Estimated by a model fitted to DFT

ML-estimated HSE06 run on cubic In2O3, complex of a B atom occupying an In site and a C atom at an interstitial site finished: binding energy of the neutral pair = 1.99 eV
ML-estimated HSE06 run on 3C-SiC, Cl_C substitutional defect immediately neighbouring one P atom in place of a host Si atom finished: binding energy (positive if they attract) (Fermi level at the valence band's top) = -2.1 eV
ML-r2SCAN run on HfO2 (Pca21), I atom at an interstitial site with charge +1, polar orthorhombic finished: migration barrier = 1.16 eV
estimated r2SCAN run on rhombohedral LiTaO3, In_i, q = +3 finished: hopping barrier for long-range diffusion = 2.04 eV
surrogate HSE06 run on wurtzite GaN (P63mc), complex of a Cd atom occupying a Ga site and Zn substituting for Ga finished: binding energy (positive if they attract) (Cd_Ga(-1) + Zn_Ga(-1) → Cd_Ga–Zn_Ga(-2)) = -0.49 eV
surrogate HSE06 run on corundum (Al2O3), K on Al's site next to interstitial O (remark: shallow levels aren't counted) finished: transition level above valence band (-2/-4) = 4.95 eV
ML-estimated HSE06 run on cubic BN, niobium on the boron site paired with interstitial fluorine (remark: shallow levels aren't counted) finished: position of the 0/-1 level above the VBM = 4.41 eV
estimated HSE06 run on quartz (SiO2) (P3221), Sn at a site normally held by Si next to Ga substituting for Si finished: energy released by the reaction Ga_Si(+1) + Sn_Si(0) → Ga_Si–Sn_Si(+1) = 0.17 eV
ML-estimated HSE06 run on rutile SnO2, Fe in interstitial configuration, q = 0 finished: hopping barrier for long-range diffusion = 0.32 eV
ML-estimated HSE06 run on Ga2O3 (C2/m), Ga-site Ba with an adjacent Ga vacancy in charge state -4, β-phase finished: migration enthalpy = 2.43 eV
ML-estimated HSE06 run on zinc-blende GaAs, nearest-neighbor pair of selenium in place of one arsenic atom and an oxygen atom occupying an arsenic site (remark: shallow levels aren't counted) finished: thermodynamic +2/0 level above the valence band = 0.54 eV
estimated HSE06 run on rhombohedral LaAlO3 (R-3c), Nb substituting for La paired with Y in place of one La atom (remark: shallow levels aren't counted) finished: transition level above valence band (+1/0) = 3.94 eV